Learned estimates of DFT results for known or invented materials (not first-principles results):

When the PbSnO3/BiYO3 interface (substrate: LaYO3(001)) is calculated with an ML model of a dielectric-dependent hybrid with spin–orbit coupling (remark: this method failed a lab check), the conduction band step from PbSnO3 to BiYO3 is 1.13 eV. When the PbTi0.25Zr0.75O3/Pb0.5Sr0.5ZrO3 interface (substrate: SrZr0.75Sn0.25O3(001)) is calculated with an ML model of a dielectric-dependent hybrid with spin–orbit coupling (remark: this method failed a lab check), the conduction band step from PbZr0.75Ti0.25O3 to Sr0.5Pb0.5ZrO3 is 1.08 eV. We ran an ML model of a dielectric-dependent hybrid with spin–orbit coupling on the PbSnO3/Ba0.5Pb0.5Hf0.5Ti0.5O3 interface (substrate: Ba0.5Sr0.5Zr0.25Ge0.75O3(001)) (remark: this method failed a lab check) and found that its conduction band step from PbSnO3 to Ba0.5Pb0.5Hf0.5Ti0.5O3 is 0.54 eV. When KTa0.5Nb0.5O3/YAlO3 on K0.5Ag0.5Ta0.75Sb0.25O3(001) is calculated with an ML model of a dielectric-dependent hybrid with spin–orbit coupling (remark: this method failed a lab check), the conduction band step from KTa0.5Nb0.5O3 to YAlO3 is 3.32 eV. When the AgNbO3/KSb0.25Nb0.75O3 interface (substrate: KTaO3(001)) is calculated with an ML model of a dielectric-dependent hybrid with spin–orbit coupling (remark: this method failed a lab check), the conduction band step from AgNbO3 to KNb0.75Sb0.25O3 is 0.08 eV. When PbTiO3/KTa0.5Nb0.5O3 on LaGaO3(001) is calculated with an ML model of a dielectric-dependent hybrid with spin–orbit coupling (remark: this method failed a lab check), the conduction band step from PbTiO3 to KTa0.5Nb0.5O3 is -0.24 eV. We ran an ML model of a dielectric-dependent hybrid with spin–orbit coupling on the PbTiO3/PbTiO3 interface (substrate: CaZrO3(001)) (remark: this method failed a lab check) and found that its conduction band step from the first layer to the second layer is 0.02 eV. When PbHfO3/KNbO3 on BiAl0.75Lu0.25O3(001) is calculated with an ML model of a dielectric-dependent hybrid with spin–orbit coupling (remark: this method failed a lab check), the conduction band step from PbHfO3 to KNbO3 is -1.15 eV. When the PbTi0.75Hf0.25O3/SrSnO3 interface (substrate: KTa0.5Sb0.5O3(001)) is calculated with an ML model of a dielectric-dependent hybrid with spin–orbit coupling (remark: this method failed a lab check), the conduction band step from PbHf0.25Ti0.75O3 to SrSnO3 is 0.35 eV. We ran an ML model of a dielectric-dependent hybrid with spin–orbit coupling on SrTiO3/KTa0.25Nb0.75O3 on La0.5Bi0.5InO3(001) (remark: this method failed a lab check) and found that its conduction band step from SrTiO3 to KTa0.25Nb0.75O3 is -0.54 eV. We ran an ML model of a dielectric-dependent hybrid with spin–orbit coupling on the NaSbO3/LaGaO3 interface (substrate: PbTiO3(001)) (remark: this method failed a lab check) and found that its conduction band step from NaSbO3 to LaGaO3 is 3.14 eV. When the LaScO3/Pb0.5Ba0.5ZrO3 interface (substrate: BaTiO3(001)) is calculated with an ML model of a dielectric-dependent hybrid with spin–orbit coupling (remark: this method failed a lab check), the conduction band step from LaScO3 to Ba0.5Pb0.5ZrO3 is -1.66 eV. When the KSb0.75Nb0.25O3/AgNbO3 interface (substrate: La0.5Bi0.5ScO3(001)) is calculated with an ML model of a dielectric-dependent hybrid with spin–orbit coupling (remark: this method failed a lab check), the conduction band step from KNb0.25Sb0.75O3 to AgNbO3 is 0.47 eV. When the Sr0.5Ba0.5HfO3/Y0.5La0.5LuO3 interface (substrate: SrSnO3(001)) is calculated with an ML model of a dielectric-dependent hybrid with spin–orbit coupling (remark: this method failed a lab check), the conduction band step from Ba0.5Sr0.5HfO3 to La0.5Y0.5LuO3 is 1.45 eV. When the La0.5Y0.5Al0.5In0.5O3/NaTaO3 interface (substrate: Ca0.5Pb0.5Zr0.5Ge0.5O3(001)) is calculated with an ML model of a dielectric-dependent hybrid with spin–orbit coupling (remark: this method failed a lab check), the conduction band step from La0.5Y0.5Al0.5In0.5O3 to NaTaO3 is -2.20 eV. We ran an ML model of a dielectric-dependent hybrid with spin–orbit coupling on Sr0.5Ca0.5HfO3/Ba0.5Sr0.5TiO3 on KNbO3(001) (remark: this method failed a lab check) and found that its conduction band step from Sr0.5Ca0.5HfO3 to Ba0.5Sr0.5TiO3 is -2.42 eV. We ran an ML model of a dielectric-dependent hybrid with spin–orbit coupling on the Pb0.5Sr0.5SnO3/PbTiO3 interface (substrate: CaTiO3(001)) (remark: this method failed a lab check) and found that its conduction band step from Sr0.5Pb0.5SnO3 to PbTiO3 is -0.60 eV. We ran an ML model of a dielectric-dependent hybrid with spin–orbit coupling on β-Al0.75Ga1.25O3/β-AlGaO3 on β-Al0.25In0.25Ga1.5O3(001) (remark: this method failed a lab check) and found that its conduction band step from β-Al0.75Ga1.25O3 to β-AlGaO3 is 0.26 eV. When K0.5Ag0.5NbO3/PbZrO3 on Ba0.5Sr0.5TiO3(001) is calculated with an ML model of a dielectric-dependent hybrid with spin–orbit coupling (remark: this method failed a lab check), the conduction band step from K0.5Ag0.5NbO3 to PbZrO3 is 1.05 eV. When the YLu0.75Al0.25O3/CaZrO3 interface (substrate: BaZrO3(001)) is calculated with an ML model of a dielectric-dependent hybrid with spin–orbit coupling (remark: this method failed a lab check), the conduction band step from YAl0.25Lu0.75O3 to CaZrO3 is -0.90 eV. When the LaIn0.75Al0.25O3/LaScO3 interface (substrate: KTaO3(001)) is calculated with an ML model of a dielectric-dependent hybrid with spin–orbit coupling (remark: this method failed a lab check), the conduction band step from LaAl0.25In0.75O3 to LaScO3 is 0.66 eV. When the β-Al0.25In0.5Ga1.25O3/β-Ga2O3 interface (substrate: β-Al1.25Ga0.75O3(010)) is calculated with an ML model of a dielectric-dependent hybrid with spin–orbit coupling (remark: this method failed a lab check), the conduction band step from β-Al0.25In0.5Ga1.25O3 to β-Ga2O3 is 0.41 eV. When the β-Ga1.5Al0.5O3/β-In0.5Al1.5O3 interface (substrate: β-Al1.25Ga0.75O3(−201)) is calculated with an ML model of a dielectric-dependent hybrid with spin–orbit coupling (remark: this method failed a lab check), the conduction band step from β-Al0.5Ga1.5O3 to β-Al1.5In0.5O3 is 0.53 eV. We ran an ML model of a dielectric-dependent hybrid with spin–orbit coupling on the NaSbO3/KSb0.75Nb0.25O3 interface (substrate: LSAT(001)) (remark: this method failed a lab check) and found that its conduction band step from NaSbO3 to KNb0.25Sb0.75O3 is 0.45 eV. When the β-AlGaO3/β-Sc0.5In0.25Lu1.25O3 interface (substrate: β-Ga2O3(010)) is calculated with an ML model of a dielectric-dependent hybrid with spin–orbit coupling (remark: this method failed a lab check), the conduction band step from β-AlGaO3 to β-Sc0.5In0.25Lu1.25O3 is 0.46 eV. When the Sr0.5Ca0.5Hf0.25Sn0.75O3/LaYO3 interface (substrate: PbZr0.25Hf0.75O3(001)) is calculated with an ML model of a dielectric-dependent hybrid with spin–orbit coupling (remark: this method failed a lab check), the conduction band step from Sr0.5Ca0.5Hf0.25Sn0.75O3 to LaYO3 is 2.35 eV. When the KSbO3/LaY0.25Al0.75O3 interface (substrate: SrGeO3(001)) is calculated with an ML model of a dielectric-dependent hybrid with spin–orbit coupling (remark: this method failed a lab check), the conduction band step from KSbO3 to LaAl0.75Y0.25O3 is 3.95 eV. When the PbSnO3/BiScO3 interface (substrate: SrTiO3(001)) is calculated with an ML model of a dielectric-dependent hybrid with spin–orbit coupling (remark: this method failed a lab check), the conduction band step from PbSnO3 to BiScO3 is 0.71 eV. We ran an ML model of a dielectric-dependent hybrid with spin–orbit coupling on the BaGe0.5Ti0.5O3/NaSb0.25Nb0.75O3 interface (substrate: K0.5Ag0.5NbO3(001)) (remark: this method failed a lab check) and found that its conduction band step from BaTi0.5Ge0.5O3 to NaNb0.75Sb0.25O3 is -1.06 eV. We ran an ML model of a dielectric-dependent hybrid with spin–orbit coupling on the β-Ga0.5Al1.5O3/β-In0.5Al0.5GaO3 interface (substrate: β-Al0.5In0.25Ga1.25O3(−201)) (remark: this method failed a lab check) and found that its conduction band step from β-Al1.5Ga0.5O3 to β-Al0.5In0.5GaO3 is -1.04 eV. We ran an ML model of a dielectric-dependent hybrid with spin–orbit coupling on β-Al1.25In0.5Ga0.25O3/β-Al0.5Ga1.5O3 on β-Al0.75Ga1.25O3(010) (remark: this method failed a lab check) and found that its conduction band step from β-Al1.25In0.5Ga0.25O3 to β-Al0.5Ga1.5O3 is 0.18 eV. When the β-Al0.5In0.25Ga1.25O3/β-AlGa0.5In0.5O3 interface (substrate: β-Al1.5Ga0.5O3(010)) is calculated with an ML model of a dielectric-dependent hybrid with spin–orbit coupling (remark: this method failed a lab check), the conduction band step from β-Al0.5In0.25Ga1.25O3 to β-AlIn0.5Ga0.5O3 is -0.26 eV.